These calculated values have been blurred a little, so none is exact.

The metastable (+1/0) level relative to the valence band maximum for the (Ga$_\text{Al}$ + Hf$_\text{Al}$) complex in theta-Al$_{2}$O$_{3}$, according to approximate HSE06 hybrid DFT, is 5.7 eV.
For the cubic La$_{2}$Hf$_{2}$O$_{7}$ (110)/cubic ZnTe (110) interface, the work per unit area to separate the interface into two free surfaces expected from approximate r²SCAN+rVV10 is about 0.62 J m⁻².
The approximate r2SCAN meta-GGA number for the solute segregation energy ΔE$_{seg}$ referenced to a bulk-like site in Ge of Cu as an interstitial at the interface of Ge on Si(110) (1.59×10¹⁴ per cm²) (remark: another sort of site lies lower) is about -0.5 eV.
Applied to F_i at the In$_{0.5}$Al$_{0.5}$As/InP(001) heterointerface (impurity sheet density 1.43×10¹⁴ cm⁻²), approximate HSE06 hybrid DFT gives the impurity segregation energy (interface minus bulk InP) as about -0.71 eV.
The table lists the approximate r2SCAN meta-GGA site energy inside Si$_{0.5}$Ge$_{0.5}$ with respect to that inside Si for a substitutional Al impurity (Ge or Si site) at the Si$_{0.5}$Ge$_{0.5}$-on-Si(111) interface (impurity sheet density 1.95×10¹⁴ cm⁻²) (remark: the alloy is an ordered stand-in) as about -0.35 eV.
With exchange and correlation described by approximate r2SCAN meta-GGA, the (+1/0) level relative to the valence band maximum for the (F$_\text{O}$ + Li$_\text{Be}$) complex in wurtzite BeO is -0.31 eV.
Based on approximate HSE06 hybrid DFT, the metastable (+3/+2) level relative to the valence band maximum for N on O's site next to Y on Zr's site in monoclinic ZrO2 (P21/c) is estimated at 1.38 eV.
